PtCa2N2 in I4/mmm, #139 was studied in ML-r2SCAN shifted to the HSE06 gap, where its estimated absorption onset energy minus bandgap equals 0.13 eV.
InPdTb in Pnma, #62 was studied in ML-r2SCAN meta-GGA, where its root-mean-square Fermi velocity equals 4.5 ×10⁵ m/s.